Within ML-r2SCAN+rVV10, bilayer VPS3 (remark: this method failed a lab check) is found to have a work of separation of 0.264 J/m2.

a stack of two MnTe$_3$ monolayers was studied in ML-r2SCAN+rVV10 (remark: this method failed a lab check), where its work of separation equals 0.439 J/m2.

Within ML-r2SCAN+rVV10, a stack of two LuAgP$_2$Se$_6$ monolayers (remark: this method failed a lab check) is found to have a work of separation of 0.256 J/m2.

a stack of two TiBr$_2$ monolayers was studied in ML-r2SCAN+rVV10 (remark: this method failed a lab check), where its work of separation equals 0.201 J/m2.

a stack of two NbCuTe$_4$ monolayers was studied in ML-r2SCAN+rVV10 (remark: this method failed a lab check), where its work of separation equals 0.360 J/m2.

a stack of two LiB(OH)$_4$ monolayers was studied in ML-r2SCAN+rVV10 (remark: this method failed a lab check), where its work of separation equals 0.574 J/m2.

a stack of two SiAs$_2$ monolayers was studied in ML-r2SCAN+rVV10 (remark: this method failed a lab check), where its work of separation equals 0.291 J/m2.

Within ML-r2SCAN+rVV10, bilayer CuC2Se2O6F6 (remark: this method failed a lab check) is found to have a work of separation of 0.202 J/m2.